Surrogate-model predictions

Within ML-DFT-r2SCAN, V(N)-mediated C(N) diffusion in β-trisilicon tetranitride (charge state 0) is found to have a migration barrier of 5.07 eV.
Within ML-estimated DFT-r2SCAN, interstitial Ti diffusion in zinc-blende ZnS (charge state +2) is found to have a migration barrier of 1.24 eV.